- PbHfxGe1−xO3 (x = 0.5)/Y0.5Bi0.5Al0.25Sc0.75O3 interface, strained to Y0.5Bi0.5Al0.25Sc0.75O3 (001): an ML model of a dielectric-dependent hybrid with spin–orbit coupling (remark: this method failed a lab check) valence band step from Y0.5Bi0.5Al0.25Sc0.75O3 to PbHf0.5Ge0.5O3 -0.29 eV
- amorphous SiO2/HfO2 with an oxide layer of Sr, at 3.6×10¹⁴ cations/cm²: ML-r²SCAN (remark: a learned potential made the glass; this method failed a lab check; the HfO2 is largely crystalline) change in threshold voltage -1.148 V
- amorphous SiO2/HfO2 with an oxide layer of 75% La and 25% Li: ML-r²SCAN (remark: a learned potential made the glass; this method failed a lab check; the HfO2 is largely crystalline) change in threshold voltage -0.745 V
- Al0.1875Ga0.8125As0.5625P0.4375/AlP on GaAs(110): ML-HSE06 with spin–orbit coupling (remark: this method failed a lab check) valence band step from AlP to Al0.1875Ga0.8125As0.5625P0.4375 0.69 eV
- tetragonal LaPt2SnP (lanthanum platinum tin phosphide) in P4/nmm, No. 129: ML-r²SCAN electron-phonon resistivity at 300 K 30.8 uOhm cm
- CSc on amorphous Al2O3: ML-r²SCAN (remark: a learned potential made the glass) work of separation with slabs frozen at the interface geometry 3.45 J/m^2
- rhombohedral ScAs3S6 in R3, No. 146, S on the As site (S_As): ML-r2SCAN+rVV10 with HSE06 band edges (remark: further charges may be stable) ε(0/1+) − Ev 0.63 eV
- tetragonal Ti-Ir-Ga compound Ti4Ir5Ga in P4/mmm, No. 123: ML-r²SCAN plasma frequency ωp 4.74 eV
- Si (100)/Si (111): ML-r2SCAN+rVV10 (remark: this method failed a lab check) W_sep 2.77 J/m^2
- GaS (0001) deposited on GaF3 (10-14): ML-r2SCAN+rVV10 with HSE06 band edges valence band step from GaF3 to GaS 6.16 eV
- cubic Ti-Mn compound Ti3Mn in Fm-3m, No. 225: ML-vdW-DF3-opt2 formation energy -0.04 eV/atom
- a-CoWBC (atomic ratio Co:W:B:C = 41:10:43:6): ML-r²SCAN (remark: a learned potential made the glass) mass density (ρ) 9.15 g cm⁻³
- a-Ta–Si–La–O–N (16 at.% Ta, 11.2 at.% Si, 4.8 at.% La, 64.6 at.% O and 3.4 at.% N): ML-r²SCAN (remark: a learned potential made the glass) predicted Eg including tail states 3.47 eV
- monoclinic Zn-Ir-In compound ZnIrIn3 in P21/c, No. 14, (100) face: ML-r2SCAN+rVV10 work function φ 4.18 eV
- tetragonal Sr3Lu2O6 (strontium lutetium oxide) in I4/mmm, No. 139: ML-r²SCAN low-frequency dielectric constant 26.5
- Cu3Au (111) on a GaN (11−20) (wurtzite structure) substrate: ML-r2SCAN+rVV10 with HSE06 band edges electron barrier height 1.40 eV
- Hf4SiTe2 in I4/mcm: ML-r²SCAN bulk modulus B 84 GPa
- amorphous Ge32Se65Sb3: ML-r2SCAN+rVV10 (remark: a learned potential made the glass) mass density (ρ) 4.22 g cm⁻³
- orthorhombic CeInO4 (cerium indium oxide) in Cmmm, No. 65: ML-r2SCAN+U mh* 1.97 m₀
- PbHfxTi1−xO3 (x = 0.75)/LaScxY1−xO3 (x = 0.25) interface, strained to PbHfO3 (001): an ML model of a dielectric-dependent hybrid with spin–orbit coupling (remark: this method failed a lab check) valence band step from LaSc0.25Y0.75O3 to PbHf0.75Ti0.25O3 0.84 eV
- trigonal Pa6GaFe10Co3B33 in P-3m1, No. 164: ML-r²SCAN bulk modulus B 236 GPa
- Sc2AgSn4 in I4/mmm: ML-r²SCAN plasma frequency ωp 4.55 eV
- monoclinic AgVMoTeO8 in P21/c, No. 14, (001) face: ML-r2SCAN+rVV10 E_surf 0.37 J/m^2
- hexagonal Hf2GeN in P63/mmc, No. 194: ML-r2SCAN+rVV10, quasi-harmonic to first order average linear CTE at 300 K (r2SCAN) 8.2 10⁻⁶/K
- Th3P4-type Th3Sb4, temperature: 300: ML-r²SCAN isotopically pure average lattice thermal conductivity at 300 K (r2SCAN, BTE) 2.92 W/m-K
- amorphous Si20Sb3Te59Se18: ML-HSE (remark: a learned potential made the glass) predicted band gap (tail states excluded) 1.66 eV
- trigonal CaSr2P2 (calcium strontium phosphide) in P-3m1, No. 164, P self-interstitial (P_i), in the growth that favours it most: ML-r2SCAN+rVV10 with HSE06 band edges (remark: further charges may be stable) formation energy for EF in the middle of the band gap 1.59 eV
- tetragonal Mg8Hg16Cd7ZnTe32 in I-42m, No. 121, (101) face: ML-r²SCAN E_surf 0.26 J/m^2
- PtCoO2 on Si(110), with segregated Al: ML-r2SCAN with HSE06 band edges (remark: this method failed a lab check) electron barrier height 0.30 eV
- Fm-3m NbN(100) on P63/mmc MoTe2(0001): ML-r2SCAN+rVV10 with HSE06 band edges (remark: this method failed a lab check) electron barrier height 0.21 eV
- monoclinic CoAgO2 (cobalt silver oxide) in C2/m, No. 12: ML-HSE optical dielectric constant 7.20
- GaAs/a-BO1.29N0.14 interface: ML-r2SCAN with hybrid band edges (remark: a learned potential made the glass; this method failed a lab check) conduction band step from GaAs to B1O1.29N0.14 4.14 eV